Estimates, from a fitted model

Columns: ML-estimated band gap [eV]; ML-estimated incompressibility [GPa]
CuIn$_3$Sb$_2$S$_2$: 0.57 54
Al0.9Ga0.1BiSCl4: 2.72 17.4
RbTiAuS3: 1.32 30.5
P-3m1 K3EuSb2: 0.91 17.0
Li$_2$BaGeO$_4$: 5.62 79
SrAuO$_2$F: 2.59 78
CsLaCdS$_3$: 3.34 25.9
P21/c Sr3Fe2(PO4)4: 2.55 80
Ba2GdInS5: 2.90 51
Gd$_4$Se$_3$N$_2$: 1.95 71
ZnP$_4$: 1.12 71
Pb0.89Ba0.11TiO3: 3.59 79
Hf$_2$N$_2$Te: 1.75 136
GdGe2Na3O7: 4.66 72
SmRbW2O8: 4.22 103
Zr2Ag4HgSe7: 1.04 54